Estimated by a model fitted to DFT

tetragonal zirconia, Zr-vacancy-assisted migration of Zr-site Mg, q=-6 by estimated HSE06 => migration barrier 2.65 eV
SiC (F-43m), N migration by the vacancy mechanism, 3C, on Si's site, paired with a vacancy of Si, charge +3 by ML-estimated HSE06 => migration barrier 6.99 eV
zinc-blende aluminum arsenide, interstitial Mo (Mo(i)) diffusion, q=0 by ML-estimated HSE06 => migration barrier 1.79 eV
diamond-cubic silicon, Si-vacancy-assisted migration of Si-site Mn, q=-2 by ML-HSE06 => migration barrier 1.57 eV